At the ML-r2SCAN+rVV10 with HSE06 band edges level, ML h-BN contacted by NiSi₂(111) (remark: this method failed a lab check) shows a Schottky barrier to the conduction band of 3.20 eV.
At the ML-r2SCAN+rVV10 with HSE06 band edges level, ML Sb₂Te₃ contacted by Mg(0001) (remark: this method failed a lab check) shows a Schottky barrier to the conduction band of -0.42 eV.
At the ML-r2SCAN+rVV10 with HSE06 band edges level, monolayer SnS2 on Tl(0001) (remark: this method failed a lab check) shows a Schottky barrier to the conduction band of 0.15 eV.
At the ML-r2SCAN+rVV10 with HSE06 band edges level, monolayer SnSe2 on Sb(01-12) (remark: this method failed a lab check) shows a Schottky barrier to the conduction band of 0.13 eV.
At the ML-r2SCAN+rVV10 with HSE06 band edges level, ML PdSe₂ contacted by Sn(101) (remark: this method failed a lab check) shows a Schottky barrier to the conduction band of 0.69 eV.
At the ML-r2SCAN+rVV10 with HSE06 band edges level, ML WSSe (S side down) contacted by ZrC(100) (remark: this method failed a lab check) shows a Schottky barrier to the conduction band of 0.20 eV.
At the ML-r2SCAN+rVV10 with HSE06 band edges level, ML WSi₂N₄ contacted by TiC(100) (remark: this method failed a lab check) shows a Schottky barrier to the conduction band of 1.39 eV.
At the ML-r2SCAN+rVV10 with HSE06 band edges level, ML SnO contacted by Td-WTe₂ (remark: this method failed a lab check) shows a Schottky barrier to the conduction band of 2.48 eV.
According to ML-r2SCAN+rVV10 with HSE06 band edges, ML SnS contacted by IrO₂(110) (remark: this method failed a lab check) has a Schottky barrier to the conduction band of 1.14 eV.
According to ML-r2SCAN+rVV10 with HSE06 band edges, ML WSi₂N₄ contacted by NbC(100) (remark: this method failed a lab check) has a Schottky barrier to the conduction band of 0.48 eV.
According to ML-r2SCAN+rVV10 with HSE06 band edges, ML PtSe₂ contacted by Sc(0001) (remark: this method failed a lab check) has a Schottky barrier to the conduction band of 1.38 eV.
At the ML-r2SCAN+rVV10 with HSE06 band edges level, ML ZrNCl contacted by Td-WTe₂ (remark: this method failed a lab check) shows a Schottky barrier to the conduction band of 0.21 eV.
According to ML-r2SCAN+rVV10 with HSE06 band edges, monolayer BiOBr on TaN(110) (remark: this method failed a lab check) has a Schottky barrier to the conduction band of -0.52 eV.
At the ML-r2SCAN+rVV10 with HSE06 band edges level, ML GaTe contacted by Ti(0001) (remark: this method failed a lab check) shows a Schottky barrier to the conduction band of 0.67 eV.
At the ML-r2SCAN+rVV10 with HSE06 band edges level, ML PdSe₂ contacted by Cu(100) (remark: this method failed a lab check) shows a Schottky barrier to the conduction band of 0.89 eV.
According to ML-r2SCAN+rVV10 with HSE06 band edges, ML α-In₂Se₃ (octahedral In down) contacted by WSi₂(110) (remark: this method failed a lab check) has a Schottky barrier to the conduction band of -0.48 eV.
At the ML-r2SCAN+rVV10 with HSE06 band edges level, ML WSSe (S side down) contacted by Mg(101̄0) (remark: this method failed a lab check) shows a Schottky barrier to the conduction band of 0.30 eV.
At the ML-r2SCAN+rVV10 with HSE06 band edges level, ML antimonene contacted by Cu(111) (remark: this method failed a lab check) shows a Schottky barrier to the conduction band of 0.69 eV.
At the ML-r2SCAN+rVV10 with HSE06 band edges level, ML Bi₂Te₃ contacted by Ta₂Se (remark: this method failed a lab check) shows a Schottky barrier to the conduction band of -0.73 eV.
According to ML-r2SCAN+rVV10 with HSE06 band edges, monolayer ZrSe2 on VTe2 (remark: this method failed a lab check) has a Schottky barrier to the conduction band of 0.24 eV.
At the ML-r2SCAN+rVV10 with HSE06 band edges level, ML GaSe contacted by Ta(100) (remark: this method failed a lab check) shows a Schottky barrier to the conduction band of 1.78 eV.
According to ML-r2SCAN+rVV10 with HSE06 band edges, ML MoTe₂ contacted by NiTe₂ (remark: this method failed a lab check) has a Schottky barrier to the conduction band of 0.74 eV.
According to ML-r2SCAN+rVV10 with HSE06 band edges, ML WSi₂N₄ contacted by Cu(110) (remark: this method failed a lab check) has a Schottky barrier to the conduction band of 0.46 eV.
According to ML-r2SCAN+rVV10 with HSE06 band edges, ML PtTe₂ contacted by Sn(100) (remark: this method failed a lab check) has a Schottky barrier to the conduction band of 0.68 eV.